Neither calculated nor measured, every value below is a machine-learned model's estimate of what the named method would find. Some random noise has been added.

The ML-HSE06 prediction for the binding energy Eb for neutral pair from neutral constituents (positive = bound) of interstitial Mn next to interstitial Ni in Si2N2O (Cmc21) is about 1.99 eV.
The entry for a single vanadium interstitial at the interface of Ir2Si on Si(111) (remark: an idealized interface) records the ML-r²SCAN energy of segregation (dopant at the optimal interface site minus dopant in the semiconductor) as -2.26 eV.
We report the ML-HSE06 incremental binding energy (separate cluster and interstitial minus the combined complex, all neutral) for the vacancy-centred BiV cluster in diamond cubic Si (Fd-3m) with a single C interstitial attached as 4.2 eV.
The ML-r²SCAN value of the interfacial work of separation for the Tl(0001)/PtCoO2(11-20) stack with S at 9.2 atoms per nm² between the layers (remark: not checked against measurements) is about 0.7 J/m².
The ML-r²SCAN result for the segregation energy (energy change on moving the dopant from inside the semiconductor to its most stable interface site) of substitutional Se on the Si site at the interface of SiGe(110) with an overlayer of RhGa (remark: an idealized interface) is -1.75 eV.
If ML-r²SCAN is used for an extra H atom between lattice sites at the interface that Si(001) forms with Ca (remark: an idealized interface), the resulting dopant segregation energy (best interface site relative to the semiconductor interior, negative if the interface is preferred) is -1.84 eV.
Modelling the Li interstitial next to Br replacing O (Li_{i}–Br_{O}) in o-hafnium dioxide (No. 29) with ML-HSE06, one finds that the binding energy (positive if they attract) (between neutral defects) is about -0.6 eV.
According to ML-HSE06, the binding energy (positive if they attract) (between neutral defects) for the silicon–cobalt complex (Si_O–Co_i) in rhombohedral LaAlO3 (R-3c, no. 167) equals about 3.35 eV.
For the segregation energy (negative when the best interface site is more stable than a site inside the semiconductor) for substitutional Sb located at the Ge(111)/CoSi2 (fluorite type) boundary (remark: an idealized interface), the ML-r²SCAN value is -0.8 eV.
In the ML-r2SCAN+rVV10 description of Ir(111) bonded to Pt-ended PtCoO2(0001) with B at a coverage of 0.29 ML in between (remark: this method has passed no lab check, and failed one on pairs that react), the work of separation (relaxed, with the impurity staying on whichever surface gives the lower energy) is 5.4 J/m².
For a system consisting of a film of Ag(001) on Ta-ended Ta2B(001) with O at 2/3 monolayer coverage at the interface (remark: not checked against measurements), the ML-r²SCAN work of separation (relaxed separated slabs minus the joined interface, per unit area, with the impurity on its preferred side) is 0.5 J/m².
Property: attachment energy (one extra neutral interstitial joining a neutral cluster, positive if bound); system: an extra Zr atom between lattice sites held at a single C3V defect in diamond-cubic germanium; ML-HSE06 value: 6.1 eV.
If you need the interstitial binding energy (relative to the existing neutral cluster and a distant neutral interstitial, positive if bound) for the defect in silicon-I made by adding one Zr atom in an interstitial position to a single BV defect, ML-HSE06 gives about 4.1 eV.
